A fitted model's guesses for real and hypothetical materials.

Zr3Te4IrO8 (P2_1) by ML-r2SCAN+rVV10 => modulus of rigidity (G) 35.5 GPa
KTaSe2 (P6_3/mmc) by ML-r2SCAN => modulus of rigidity (G) 42.7 GPa